Values estimated by a neural network for possibly hypothetical materials (not calculations):

monoclinic Mn5Pd6In(001) (P2/m)
functional: an ML model of the study of adsorption in HSE06 (starting from r2SCAN+rVV10's structures)
HSE06-calculated oxygen adsorption energy ΔE_O: 0.44 eV

Mn9Ag4Pt (F222)
functional: ML-r2SCAN meta-GGA
K0: 95 GPa

CdBeSe2 (I-42d), P on Se's site
functional: an ML model of the study of a defect (r2SCAN, against HSE06's band edges, with one trapped carrier's self-interaction removed)
remark: further charges may be stable
ΔEf of the defect at midgap under optimal growth conditions for its formation: 0.65 eV

RuZn3 on Ga2AsP(001)
functional: ML-r2SCAN with HSE06 band edges
remark: this method failed a lab check
φBn: 1.07 eV

Al(111) on InTaO4(010) (wolframite structure)
functional: ML-r2SCAN+rVV10 with HSE06 band edges
φBn: 1.09 eV

orthorhombic SrSc2TiS6 (Pmm2)
functional: ML-r2SCAN meta-GGA
Tr(κL)/3 of the isotopically pure material at 300 K (BTE, r2SCAN functional): 2.18 W/(m K)

Pr5Be3Si6N15 (P-1)
functional: ML-r2SCAN meta-GGA
remark: without LO-TO splitting
highest Γ-point phonon frequency: 1023 1/cm

Pnma MoGe2 (100)/P-6m2 TaN (10-11), fit 2
functional: ML-r2SCAN+rVV10
remark: this method failed a lab check
work of interfacial separation: 3.89 J m⁻²